Estimated by a model fitted to DFT

Compound & Symmetry & Case & Theory & Migration barrier [eV] \\
\hline
zinc-blende AlAs & - & Zrᵢ migration, 4+ charge state & ML-DFT-HSE06 & 2.19 \\
C & Fd-3m & As migration by the interstitial mechanism, diamond-cubic, charge 0 & ML-DFT-r2SCAN & 3.07 \\
CoSi2 & Fm-3m & Sr migration by the vacancy mechanism, fluorite-type, on Si's site, paired with a vacancy of Si & estimated DFT-r2SCAN & 2.49 \\
zinc-blende BAs & - & Seᵢ migration, neutral charge state & ML-predicted DFT-HSE06 & 1.77 \\
GeO2 & P3121 & vanadium migration by the interstitial mechanism, α-quartz, charge +3 & ML-DFT-r2SCAN & 0.9 \\
α-quartz SiO₂ & - & Sᵢ migration, 1+ charge state & surrogate DFT-r2SCAN & 0.84 \\
zinc-blende CdTe & - & cadmium-vacancy-assisted migration of cadmium-site lanthanum, 1- charge state & ML-predicted DFT-r2SCAN & 1.46 \\
HfO2 & P21/c & Y migration by the interstitial mechanism, monoclinic, charge +3 & ML-predicted DFT-r2SCAN & 2.3 \\
monoclinic ZrO₂ & - & Alᵢ migration, 3+ charge state & ML-estimated DFT-r2SCAN & 2.25 \\
diamond-cubic Ge & - & Agᵢ migration, 2+ charge state & ML-predicted DFT-r2SCAN & 0.43 \\
garnet Al₅Y₃O₁₂ & - & Caᵢ migration, 2+ charge state & ML-predicted DFT-r2SCAN & 1.12 \\
rutile TiO₂ & - & Coᵢ migration, 2+ charge state & ML-DFT-r2SCAN & 0.9 \\
rock-salt ZrN & - & nitrogen-vacancy-assisted migration of nitrogen-site phosphorus & ML-DFT-r2SCAN & 4.07 \\
CaF2 & Fm-3m & Pt migration by the interstitial mechanism, fluorite-type, charge 0 & ML-estimated DFT-r2SCAN & 1.01 \\
zinc-blende InP & - & Geᵢ migration, 4+ charge state & estimated DFT-r2SCAN & 1.9 \\
NiSi & Pnma & Sc migration by the vacancy mechanism, orthorhombic, on Si's site, paired with a vacancy of Si & surrogate DFT-r2SCAN & 1.77 \\
orthorhombic YF₃ & - & Nᵢ migration, 3+ charge state & estimated DFT-r2SCAN & 0.99 \\
rutile SnO₂ & - & Sᵢ migration, neutral charge state & ML-DFT-r2SCAN & 0.74 \\
θ-Al₂O₃ & - & Cᵢ migration, 2+ charge state & ML-predicted DFT-HSE06 & 1.45 \\
3C-SiC & - & Luᵢ migration, 1+ charge state & estimated DFT-r2SCAN & 1.92 \\
zinc-blende GaP & - & Sᵢ migration, 1+ charge state & ML-estimated DFT-HSE06 & 1.28 \\
rhombohedral AlLaO₃ & - & Asᵢ migration, 3+ charge state & ML-DFT-HSE06 & 1.98 \\
zinc-blende GaSb & - & interstitial vanadium diffusion, neutral charge state & ML-estimated DFT-r2SCAN & 0.82 \\
bulk 2H-WS₂ & - & Brᵢ migration, 1- charge state & ML-predicted DFT-r2SCAN & 0.84 \\
Si2N2O & Cmc21 & S migration by the vacancy mechanism, orthorhombic, on N's site, paired with a vacancy of N, charge -2 & estimated DFT-r2SCAN & 4.66 \\
Ga2O3 & C2/m & P migration by the vacancy mechanism, β-phase, on Ga's site, paired with a vacancy of Ga, charge -1 & ML-DFT-r2SCAN & 3.58 \\
hcp Ru & - & ruthenium-vacancy-assisted migration of ruthenium-site aluminum & estimated DFT-r2SCAN & 2.1 \\
InGaZnO4 & P2/m & Mn migration by the interstitial mechanism, ordered crystalline, charge +4 & ML-DFT-r2SCAN & 1.53 \\
zinc-blende BN & - & boron-vacancy-assisted migration of boron-site niobium, 1- charge state & ML-estimated DFT-HSE06 & 3.72 \\
β-Si₃N₄ & - & Tiᵢ migration, neutral charge state & ML-predicted DFT-r2SCAN & 0.54 \\
rhombohedral YOF & - & interstitial vanadium diffusion, 2+ charge state & estimated DFT-r2SCAN & 2.06 \\
ZnSe & F-43m & In migration by the interstitial mechanism, zinc-blende, charge +3 & ML-predicted DFT-r2SCAN & 1.26 \\